Output of a DFT surrogate for known or invented materials (not simulated directly):

We ran ML-r2SCAN on a learned potential's paths on oxygen vacancy migration in triclinic C$_{16}$H$_{14}$Cl$_3$N$_3$O in P$\bar{1}$ (ion charge: -2, path: the easiest) and found that its migration energy ΔE$_m$ is 1.20 eV. We ran ML-r2SCAN+rVV10 on a learned potential's paths on interstitial sulfur diffusion in tetragonal Hg$_2$SnAgBS$_7$ in I$\bar{4}$ (path: the easiest) and found that its migration energy ΔE$_m$ is 0.55 eV. When W migration by the vacancy mechanism in Mg5Sb2WO13 in P3 (charge: 2, path: the easiest) is calculated with ML-HSE06 on a learned potential's paths, the migration energy ΔE$_m$ is 2.99 eV. We ran ML-r2SCAN on a learned potential's paths on O migration by the vacancy mechanism in Sr6SiGe3O14 in C2/c (charge: -2, path: the easiest) and found that its migration energy ΔE$_m$ is 0.54 eV.